Machine-learning estimates, not calculations

Q: What does surrogate hybrid DFT (HSE06) give for a nearest-neighbor Cu_i–Na_Ti pair in anatase (titanium(IV) oxide) (remark: shallow levels aren't counted)?
A: The (+2/+1) thermodynamic transition level above the valence band edge is 1.04 eV.

Task: estimate the ML-hybrid DFT (HSE06) result for Fe on Al's site next to La on Al's site in alpha-Al2O3 (R-3c) (remark: shallow levels aren't counted).
Answer: (+1/0) thermodynamic transition level above the valence band edge 1.38 eV